ML-DFT-HSE06 gives KPr(SO4)2 (P1) an optical dielectric constant of 2.6.
ML-r2SCAN+rVV10 gives Bi2S3 (011) (P2_1/m) (from the bulk band edges) an IP of 5.9 eV.
ML-DFT-r2SCAN predicts that Lu2Al3ZnSi2 (2-1-13) (P31m) has a H adsorption energy (r2SCAN) of -0.4 eV.
ML-DFT-r2SCAN gives ScNi2Sn (Fm-3m) (remark: without LO-TO splitting) a highest phonon wavenumber at q = 0 (without LO–TO splitting) of 239 cm⁻¹.
ML-HSE06 + spin-orbit coupling gives the Ga0.4375In0.5625As/GaAs heterojunction on a (001) GaAs substrate (remark: this method failed a lab check) a valence band step from GaAs to In0.5625Ga0.4375As of 0.2 eV.
ML-DFT-r2SCAN gives NbZr on amorphous SiO2 (remark: a learned potential made the glass; this method failed a lab check) a Φm,eff of 3.7 eV.
ML-HSE06 on a learned potential's paths gives migration of the Li interstitial in LiAc2AgO4 (P4/mmm) (ion charge: 2, path: the easiest) a migration energy of 0.5 eV.
ML-DFT-r2SCAN gives BiRuTe (P21/c) (remark: without LO-TO splitting) a highest phonon wavenumber at q = 0 (without LO–TO splitting) of 236 cm⁻¹.
ML-DFT-r2SCAN predicts that a stack with a mixed oxide of aluminum (75%) and tellurium (25%) between amorphous SiO2 and amorphous HfO2 (remark: a learned potential made the glass; this method failed a lab check; the HfO2 is largely crystalline) has a Vth shift of -0.07 V.
ML-r2SCAN+rVV10 gives Sr2Y4Ni9Rh9 (10-11) (P-3m1) an electron work function of 3.3 eV.
ML-r2SCAN+rVV10 gives ML α-In2Se3 (octahedral In down) contacted by Pd(111) an ideal work of separation (unrelaxed) of 1.6 J m⁻².
ML-DFT-r2SCAN gives Lu5Ge3 (112) (I4/mcm) an electron work function of 3.1 eV.